Rough figures, taken from calculations and perturbed at random

{"compound": "m-HfO2", "system": "single N interstitial next to Si on the Hf sublattice", "method": "approximate HSE06", "remark": "N_i can rearrange into a lower defect", "binding energy (Fermi level at mid-gap) [eV]": 1.36}